Crystal  Space group  Case  Method  Remark  Result
Cu8Zn  I4/mmm  -  ML-r2SCAN  -  estimated band gap 0.00 eV
tetragonal CCu2O4Sc  I-4  gallium on the carbon site (Ga_C), in the growth regime where the defect forms most readily  ML-r2SCAN with HSE06 band edges  further charges may be stable  formation energy with Fermi level in mid gap 1.02 eV
tetragonal Ba2HfS2Te2  I4/mmm  -  ML-r2SCAN and r2SCAN+rVV10  -  electronic permittivity 7.84
tetragonal IrMg2Pd  P4/mmm  -  ML-r2SCAN  -  plasma frequency 5.85 eV
a-Al-Si-Hf-W-O (cation ratio Al:Si:Hf:W = 66:12:11:11)  -  -  ML-r2SCAN+rVV10  a learned potential made the glass  Young's modulus 118 GPa
orthorhombic Al2Bi2Cr21Mg7Te33  Imm2  -  ML-HSE06  -  estimated band gap 0.06 eV
hexagonal O8Ti3Zn2  P6_3mc  zinc on the titanium site (Zn_Ti), in the growth regime where the defect forms most readily  ML-r2SCAN with HSE06 band edges  further charges may be stable  formation energy with Fermi level in mid gap 1.33 eV
amorphous SiO2/HfO2 with a mixed-oxide dipole layer (50% Dy, 50% Ho)  -  -  ML-r2SCAN  a learned potential made the glass; this method failed a lab check; the HfO2 is largely crystalline  threshold shift -0.361 V
monoclinic Au15B15F4H18  Pm  -  ML-r2SCAN+rVV10  -  hole mass 0.51 m_e
amorphous W77La23 oxynitride with 44% N  -  -  ML-r2SCAN+rVV10  a learned potential made the glass  density 7.54 g/cm³
TiCu  P4/nmm  (001) surface  ML-BEEF-vdW, on RPBE's structures  -  adsorption energy of OH by BEEF-vdW -0.88 eV
ScCu2Ga/c-BN(001) Schottky junction  -  -  ML-r2SCAN with HSE06 band edges  this method failed a lab check  electron barrier 3.11 eV